Output of a DFT surrogate for possibly hypothetical materials (not first-principles results)

| formula | space group | method | E<sub>coh</sub> (SOC) [eV per atom] |
|---|---|---|---|
| Rh<sub>2</sub>Cu<sub>3</sub>Zn<sub>2</sub> | C2/m | ML-r2SCAN | 3.8 |